Estimates, from a fitted model

Columns: ML-estimated temperature of fusion [K]; ML-estimated total thermal conductivity [W m⁻¹ K⁻¹]; ML-estimated volume per atom [Å³]; ML-estimated linear thermal expansivity [10⁻⁶/K]
IF₃ is 350, 1.1, 17.3, 35
TbRb₃Cl₆ is 1100, 0.9, 35, 32
Mn2Zn2SiO6 is 1600, 3.0, 11.9, 6.9
monoclinic Cs₃BiAs₂O₈ (No. 11) is 1100, 0.9, 19.8, 23
Cr0.12Ru0.88 is 2300, 54, 13.5, 7.8
Zn₃Be₂Te₃S₂ is 1400, 4.4, 22, 8
CeK₃Br₆ is 910, 0.74, 37, 28
Pr₆Br₇ is 1300, 1.2, 32, 20
SeF₂ is 380, 1.6, 17.3, 31
Ca2MgGe2O7 is 1600, 2.4, 13.6, 9
LuBa₂Br₇ is 1100, 0.53, 33, 29
cubic K₃PrF₆ (No. 225) is 1300, 1.7, 19.2, 26
Nb₇Cl₁₉ is 870, 2.4, 22, 20
CuSi is 940, 46, 14.0, 13
cubic PbKF₃ (No. 221) is 920, 1.3, 20, 19
Pb₂Ba is 1100, 1.3, 36, 19
Ni₂Sm₂Li₂Ge₃ is 1400, 11, 17.3, 15
PbIBr is 650, 0.49, 34, 29
YbGe is 1500, 14, 23, 16
TiFe3 is 1700, 22, 12.4, 11
Cd(ClO4)2 is 510, 1.6, 13.9, 30
SOF₂ is 160, 1.4, 16.3, 40
K1.1Se0.9 is 830, 1.0, 34, 32
GaVMg₂O₆ is 1500, 4.0, 10.8, 9
RhInO₃ is 1700, 8, 11.1, 7.9
MgHf is 1400, 29, 22, 13
Nd₀.₀₂Gd₂.₉₈Ga₅O₁₂ is 2000, 6.1, 11.9, 7.7
PrAs5 is 1200, 1.8, 24, 12
rhombohedral LiH₃F₄ (No. 167) is 340, 2.9, 8.8, 35
SnNaO4 (I41/a) is 990, 3.0, 13.0, 25
In₂AgSe₃Cl is 970, 0.62, 27, 15
Ca₅As₃ is 1800, 2.1, 27, 17